Values estimated by a neural network for real and hypothetical materials (not simulated directly):

A neutral Li vacancy in LiNO3 (space group R-3c) (Li-rich) was studied in ML-r2SCAN meta-GGA, where its defect formation enthalpy ΔH<sub>f</sub> equals 5.59 eV.
A dilute Rh dopant in Re (space group P6<sub>3</sub>/mmc, No. 194) was studied in ML-r2SCAN meta-GGA, where its E<sub>sol</sub> relative to the pure solute element equals -0.47 eV.
Ca<sub>3</sub>NiPt<sub>8</sub> (space group R-3m, No. 166) was studied in ML-r2SCAN meta-GGA, where its estimated electronic band gap equals 0.00 eV.
Within ML-r2SCAN meta-GGA, the (001) surface of Fe3Ir2Au4 (space group C2/m) is found to have a surface energy γ of 1.08 J m⁻².
Within ML-r2SCAN meta-GGA, Mn24Cr7Fe5W21 (space group Immm) is found to have an electrical resistivity at 300 K of 71 uOhm cm.
Within ML-r²SCAN+rVV10, a dilute As dopant in C (space group P6<sub>3</sub>/mmc, No. 194) is found to have an E<sub>sol</sub> relative to the pure solute element of 6.08 eV.
Ba2TiS4 (space group Pnma) was studied in ML-r2SCAN meta-GGA, where its conduction-band effective mass equals 1.33 m0.
Within ML-r²SCAN+rVV10, ScICl<sub>2</sub> (space group C2/m, No. 12) is found to have a ΔE<sub>f</sub> of -2.16 eV atom⁻¹.
Within ML-r2SCAN meta-GGA, Tb<sub>5</sub>Y<sub>10</sub>Zr<sub>8</sub>Sc<sub>4</sub>Al<sub>12</sub> (space group R3m, No. 160) is found to have a ΔE<sub>f</sub> of -0.32 eV atom⁻¹.
Within ML-r²SCAN+rVV10, the Rb<sub>2</sub>Zn<sub>2</sub>AsP(0001) surface (space group P-6m2, No. 187) is found to have an ionization energy of 1.21 eV.
Within ML-r²SCAN+rVV10, the Ti<sub>2</sub>GaN(0001)/Dy(10-10) interface (remark: this method failed a lab check) is found to have an ideal work of separation of 3.13 J m⁻².
Within ML-r²SCAN+rVV10, C<sub>12</sub>H<sub>12</sub>N<sub>2</sub>Te<sub>2</sub> (space group P-1, No. 2) is found to have a ΔE<sub>f</sub> of 0.04 eV atom⁻¹.